Estimated by a model fitted to DFT

## 4H-SiC (space group P63mc), (Ni_i–Sb_C) defect complex
ML-DFT-HSE06 results
remark: shallow levels aren't counted
transition level ε(0/+1) measured from the VBM: 2.47 eV

## rutile (TiO2), (Nb_Ti–Be_Ti) defect complex
ML-estimated DFT-HSE06 results
remark: shallow levels aren't counted
transition level ε(-2/-1) measured from the VBM: 3.22 eV

## c-In2O3, (La_In–Ge_In) defect complex
ML-DFT-HSE06 results
binding energy (EF = Ev + Eg/2, positive if bound): 0.2 eV

## diamond cubic Si (space group Fd-3m), (Co_i–Sb_Si) defect complex
ML-predicted DFT-HSE06 results
binding energy (neutral defects, positive if bound): 0.06 eV

## zinc-blende ZnS, (Mg_Zn–Ga_Zn) defect complex
ML-predicted DFT-HSE06 results
binding energy (n-type limit, EF = Ec, positive if bound): 0.07 eV

## sapphire (Al2O3), (Sn_Al–Ca_Al) defect complex
surrogate DFT-HSE06 results
binding energy (EF = Ev + Eg/2, positive if bound): 0.62 eV

## boron nitride (BN) (space group F-43m, no. 216), pair made of a Cu-for-B substitution and a Mo-for-B substitution
ML-predicted DFT-HSE06 results
binding energy (neutral defects, positive if bound): 4.94 eV

## monoclinic HfO2 (space group P21/c), Be on Hf's site next to S on O's site
surrogate DFT-HSE06 results
remark: shallow levels aren't counted
transition level ε(0/+2) measured from the VBM: 2.52 eV

## rutile GeO2, V_O-mediated Te_O diffusion, net charge 0
estimated DFT-HSE06 results
migration barrier: 3.94 eV

## tungstenite (WS2) (space group P63/mmc), (Ti_W–N_S) defect complex
estimated DFT-HSE06 results
binding energy ((N_S-Ti_W)^0 formed from N_S^0 + Ti_W^0, positive if bound): 0.26 eV

## HfZrO4 (space group Pc), Al on Zr's site next to interstitial N, an ordered alloy
estimated DFT-HSE06 results
binding energy ((Al_Zr-N_i)^+2 formed from Al_Zr^-1 + N_i^+3, positive if bound): 2.18 eV

## tetragonal rutile SnO2, (Ga_Sn–As_O) defect complex
ML-estimated DFT-HSE06 results
remark: shallow levels aren't counted
transition level ε(-1/0) measured from the VBM: 2.34 eV

## cubic diamond (C), (O_C–I_C) defect complex
ML-DFT-HSE06 results
remark: shallow levels aren't counted
transition level ε(+2/+3) measured from the VBM: 0.46 eV

## beta-Si3N4, (H_i–Ga_N) defect complex
ML-estimated DFT-HSE06 results
binding energy ((Ga_N-H_i)^-1 formed from Ga_N^0 + H_i^-1, positive if bound): 1.22 eV

## α-quartz SiO2 (space group P3221), (K_i–P_Si) defect complex
ML-DFT-HSE06 results
binding energy (n-type limit, EF = Ec, positive if bound): 0.51 eV

## w-AlN, (Zn_Al–Mn_Al) defect complex
ML-estimated DFT-HSE06 results
binding energy ((Mn_Al-Zn_Al)^-1 formed from Mn_Al^0 + Zn_Al^-1, positive if bound): 0.19 eV

## 2H-MoS2 (space group P63/mmc), (Ge_Mo–C_S) defect complex
ML-DFT-HSE06 results
binding energy (neutral defects, positive if bound): 0.34 eV

## wurtzite BeO, V_Be-mediated Na_Be diffusion, triply negative
ML-predicted DFT-r2SCAN results
migration barrier: 2.25 eV

## sinoite (Si2N2O), (Co_i–Ag_Si) defect complex
estimated DFT-HSE06 results
remark: shallow levels aren't counted
transition level ε(0/+1) measured from the VBM: 1.25 eV

## cubic CeO2, (Sb_Ce–Cl_O) defect complex
ML-estimated DFT-HSE06 results
binding energy ((Cl_O-Sb_Ce)^+2 formed from Cl_O^+1 + Sb_Ce^+1, positive if bound): 0.5 eV

## cubic Sc2O3, (Co_i–Sn_Sc) defect complex
estimated DFT-HSE06 results
remark: shallow levels aren't counted
transition level ε(-1/0) measured from the VBM: 4.99 eV

## wurtzite ZnO, diffusion of interstitial Ru, singly positive
ML-estimated DFT-r2SCAN results
migration barrier: 0.83 eV

## zinc-blende CdTe, diffusion of interstitial Hf, doubly positive
ML-predicted DFT-r2SCAN results
migration barrier: 1.21 eV

## zinc-blende Si0.5Ge0.5, (Zn_Si–S_Ge) defect complex, chemically ordered alloy
estimated DFT-HSE06 results
binding energy (p-type limit, EF = Ev, positive if bound): 1.65 eV

## β-Ga2O3 (space group C2/m), Ge on Ga's site next to Ta on Ga's site
ML-predicted DFT-HSE06 results
binding energy (EF = Ev + Eg/2, positive if bound): -0.62 eV

## monoclinic ZrO2, V_Zr-mediated Mn_Zr diffusion, triply negative
ML-estimated DFT-HSE06 results
migration barrier: 2.72 eV

## zinc-blende ZnTe, (K_i–W_Zn) defect complex
estimated DFT-HSE06 results
binding energy (n-type limit, EF = Ec, positive if bound): 0.55 eV

## hexagonal La2O3, (Mn_i–V_La) defect complex
ML-estimated DFT-HSE06 results
remark: shallow levels aren't counted
transition level ε(-4/-3) measured from the VBM: 5.05 eV

## zinc-blende GaSb, (W_Ga–Si_Ga) defect complex
surrogate DFT-HSE06 results
binding energy ((Si_Ga-W_Ga)^0 formed from Si_Ga^+1 + W_Ga^-1, positive if bound): 0.26 eV

## rhombohedral perovskite LaAlO3, (V_La–P_O) defect complex
surrogate DFT-HSE06 results
remark: shallow levels aren't counted
transition level ε(-3/-2) measured from the VBM: 3.04 eV

## wurtzite GaN (space group P63mc), (Br_N–B_Ga) defect complex
ML-DFT-HSE06 results
binding energy ((B_Ga-Br_N)^0 formed from B_Ga^0 + Br_N^0, positive if bound): 1.29 eV

## diamond-cubic Ge, diffusion of interstitial Cd, doubly positive
ML-DFT-HSE06 results
migration barrier: 0.57 eV